Learned estimates of DFT results for known or invented materials:

[ML-r²SCAN with HSE06 band edges] TaRu/Si (111) contact, with Ir segregation (remark: this method failed a lab check): electron barrier = 0.6 eV
[ML-r²SCAN with HSE06 band edges] Mg2ZnO3 in P-3m1, F on O's site, in the growth that favours it most (remark: further charges may be stable): formation energy with Fermi level in mid gap = 0.0 eV
[ML-r²SCAN+rVV10] amorphous 42.9B2O3–40GeO2–17.1CaO (mol%) (remark: a learned potential made the glass): Young's modulus = 45 GPa
[ML-r²SCAN+rVV10] MgCdAs4 in F222, Mg and Cd on each other's sites, charge: 0: energy to exchange two nearby atoms = 0.1 eV
[ML-r²SCAN] Fe9Si4H2 in Fmm2: estimated band gap = 0.0 eV
[ML-r²SCAN+rVV10] Si14H12FBrN2O3 in P-1: hole mass = 4 m_e
[ML-r²SCAN+rVV10] RuNa4O4(011) in P-1: surface energy = 0.7 J/m2
[ML-r²SCAN+rVV10 with HSE06 band edges] trigonal Si3N4 (10-10)/SrV2O6 (001) heterojunction: valence offset (film less substrate) = 2.1 eV
[ML-r²SCAN+rVV10] Na3Sr2NpS6 in C2/m: estimated band gap = 0.8 eV
[ML-r²SCAN] Ga2Ni5P in Pbam: shear modulus = 55 GPa
[ML-r²SCAN] Pt5LaGe2(010) in Immm: work function = 4.4 eV
[ML-PBEsol] CeHfO4 in R-3m: bulk modulus = 215 GPa